Machine-learning estimates, not calculations

crystal & theory & remark & result \\
\hline
cubic PbTe(110) grown on orthorhombic YBO$_{3}$(100) & estimated r²SCAN+rVV10 & - & interface separation energy 1 J m⁻² \\
Ru(0001) bonded to rock salt-structured NaCl(110) & estimated r²SCAN+rVV10 & this method failed a lab check: a work of adhesion's change between two substrates & work of interfacial separation per unit area 0.7 J m⁻² \\
orthorhombic ScAlO$_{3}$(100) grown on 1:2 ordered perovskite Ba$_{3}$MgNb$_{2}$O$_{9}$(11$\bar{2}$0) & estimated r²SCAN+rVV10 & - & interface separation energy 1.6 J m⁻² \\
Pnma IrSi(011) on Pm-3m TbHg(100) & estimated r²SCAN+rVV10 & - & interface separation energy 3.6 J m⁻² \\
spinel Co$_{3}$O$_{4}$(110) grown on half-Heusler LiZnP(110) & estimated r²SCAN+rVV10 & - & interface separation energy 1.8 J m⁻² \\
Tl(0001) bonded to Zr-terminated orthorhombic perovskite-structured SrZrO$_{3}$(101) & estimated r²SCAN+rVV10 & this method failed a lab check: a work of adhesion's change between two substrates & work of interfacial separation per unit area 0.6 J m⁻² \\
Fd-3m LaPt2(100) on Pm-3m ScRh3(100) & estimated r²SCAN+rVV10 & - & interface separation energy 3.8 J m⁻² \\
orthorhombic Cu$_{2}$GeTe$_{3}$(101) grown on ε-GaSe(0001) & estimated r²SCAN+rVV10 & this method failed a lab check: work of separation & interface separation energy 0.3 J m⁻² \\
cubic RhSi(100) grown on tetragonal MoSi$_{2}$(001) & estimated r²SCAN+rVV10 & - & interface separation energy 3.2 J m⁻² \\
P63mc AlN(10-10) on P-3m1 TiS2(0001) & estimated r²SCAN+rVV10 & - & interface separation energy 0.8 J m⁻² \\
Ru(0001) on Bi2O3(−101) (bismite structure) & estimated r²SCAN+rVV10 & this method failed a lab check: a work of adhesion's change between two substrates & work of interfacial separation per unit area 1.4 J m⁻² \\
Rh(001) bonded to TaN-terminated ε-Fe2N-structured Ta$_{2}$N($\bar{1}$2$\bar{1}$1) & estimated r²SCAN+rVV10 & this method has passed no lab check, and failed one on pairs that react & work of interfacial separation per unit area 5.7 J m⁻² \\
tetragonal CuAu(110) grown on antifluorite Ir$_{2}$P(100) & estimated r²SCAN+rVV10 & - & interface separation energy 3.5 J m⁻² \\
tetragonal Hf$_{2}$Si(001) grown on tetragonal CaO$_{2}$(001) & estimated r²SCAN+rVV10 & this method failed a lab check: work of separation & interface separation energy 9.5 J m⁻² \\
rock-salt TbN(100) grown on chalcopyrite ZnSnSb$_{2}$(110) & estimated r²SCAN+rVV10 & - & interface separation energy 0.8 J m⁻² \\
α-Pt$_{2}$Si(101) grown on xenotime TbPO$_{4}$(100) & estimated r²SCAN+rVV10 & this method failed a lab check: work of separation & interface separation energy 0.7 J m⁻² \\